ZnAl2Te4(100)/trigonal SiO2(10-11) heterointerface, coincidence cell 2; ML-r²SCAN+rVV10 with HSE06 band edges; valence band lineup (film measured from the substrate) 4.10 eV
glassy Ti0.61Si0.3Ba0.09O1.91; ML-r²SCAN (remark: a learned potential made the glass); static relative permittivity 15.3
monoclinic Y2WO4(TeO3)2 (C2/c); ML-HSE06; estimated energy gap 4.58 eV
CaTe(100)/Ba2TiSi2O8(110) interface; ML-r²SCAN+rVV10 (remark: this method failed a lab check); work of interfacial separation 0.73 J m-2
Ag2Mg(CO3)2 (C2/m), at 300 K; ML-r²SCAN; phonon thermal conductivity of the isotopically pure crystal 2.30 W/(m·K)
orthorhombic chromium antimonate(112) surface (Cmcm); ML-r²SCAN+U; ionization potential (IP) 6.43 eV
CdAl2O4 (Pnma), (010) surface; ML-r²SCAN; ionization potential (IP) 6.00 eV
orthorhombic Y2SeS2 (Immm); ML-r²SCAN+rVV10; direction-averaged phonon thermal conductivity of the isotopically pure crystal at 300 K from the Boltzmann transport equation with r2SCAN 7.8 W/(m·K)